Estimates from a network trained on simulations for possibly hypothetical materials (not calculations).

According to ML-r²SCAN, K2SnO3 (space group Pnma) has a birefringence δ of 0.08.